Approximate values from a learned model (not simulated directly)

[ML-r2SCAN meta-GGA] orthorhombic LaTaB3 (lanthanum tantalum boride) (Cmcm), (131) surface plane: vacuum work function = 3.0 eV
[an ML model of a learned potential] amorphous As64Te36: volumetric mass density = 5.2 g/cc
[ML-r2SCAN meta-GGA] cubic Sn (Fd-3m), dilute Mn dopant: dissolution energy from the elemental solute = 1.2 eV
[ML-r2SCAN+rVV10] monoclinic Sr2Nb3Si3C (C2/m), (132) surface plane: vacuum work function = 3.4 eV
[ML-r2SCAN+U and HSE06] MnSiO3 (P21/c): electronic dielectric constant = 3.0
[ML-DD-RSH-CAM] trigonal Cd4Ca5TeSeS7 (P3m1), S interstitial (S_{i}) (remark: further charges may be stable): (0/1+) donor level above the valence band = 0.1 eV
[ML-HSE06 + spin-orbit coupling] interface of In0.1875Al0.8125As with Al0.875Ga0.125As on a (001) GaAs substrate (remark: this method failed a lab check): E_c(Al0.875Ga0.125As) - E_c(In0.1875Al0.8125As) = 0.0 eV
[an ML model of a dielectric-dependent hybrid + spin-orbit coupling] interface of β-AlGaO3 with β-AlIn0.25Ga0.75O3 on a (010) β-Al0.75Ga1.25O3 substrate (remark: this method failed a lab check): E_v(β-AlGaO3) - E_v(β-AlIn0.25Ga0.75O3) = 0.1 eV
[ML-r2SCAN meta-GGA] HfSn/InGaP2 (110): interfacial energy γ = 0.1 J/m²
[ML-r2SCAN meta-GGA] orthorhombic Rh3Se2 (rhodium selenide) (Ama2): bulk modulus B = 150 GPa
[ML-r2SCAN+rVV10] amorphous Si0.692C0.154N0.154:H (48 at.% H, mass density 2.214 g cm⁻³) (remark: a learned potential made the glass): tensile modulus = 97 GPa
[ML-HSE06 + spin-orbit coupling] interface of In0.4375Al0.375Ga0.1875As with Ge on a (110) In0.25Al0.125Ga0.625As substrate (remark: this method failed a lab check): E_c(Ge) - E_c(In0.4375Al0.375Ga0.1875As) = -0.3 eV
[ML-r2SCAN meta-GGA] orthorhombic Cu2GeTe2S (Imm2): shear modulus μ = 26 GPa
[ML-r2SCAN+rVV10 with HSE06 band edges] I-42d CuGaS2 (101) covered by I4/m Ga2Te5 (121): E_v(Ga2Te5) - E_v(CuGaS2) = 0.0 eV
[ML-r2SCAN+rVV10] amorphous La0.66Ta0.34Ox (remark: a learned potential made the glass): formation energy E_f = -3.6 eV per atom
[ML-r2SCAN meta-GGA] monoclinic Y4HfN5 (yttrium hafnium nitride) (C2): formation energy from the elements = -2.0 eV per atom
[ML-r2SCAN meta-GGA] monoclinic Ba3Zn2PPd3 (Pm): free-carrier plasma frequency = 2.6 eV
[ML-r2SCAN+rVV10] triclinic Rh2Sc5 intermetallic (P-1): formation energy from the elements = -0.6 eV per atom
[ML-HSE06 hybrid DFT] orthorhombic CdZnSe2 (cadmium zinc selenide) (Pmn2_1), substitutional Bi impurity at the Zn site (Bi_{Zn}) (remark: further charges may be stable): (1-/0) acceptor level above the valence band = 1.9 eV
[ML-r2SCAN meta-GGA] NaGa3O2(AsO4)2 (P1): predicted band gap = 3.5 eV
[ML-r2SCAN+rVV10] orthorhombic Sc2SnO5 (scandium tin oxide) (Pbcn): shear modulus μ = 74 GPa
[ML-r2SCAN+rVV10] cubic Mg4Se3S (Pm-3m): bulk modulus B = 71 GPa
[ML-r2SCAN+rVV10 with HSE06 band edges] SiC (11−20) (4H type) covered by Ti (0001): Φ_Bn = 1.3 eV
[ML-r2SCAN meta-GGA] monoclinic TaMo7N12 (tantalum molybdenum nitride) (Cm): average linear thermal expansion coefficient at 300 K = 5 10⁻⁶/K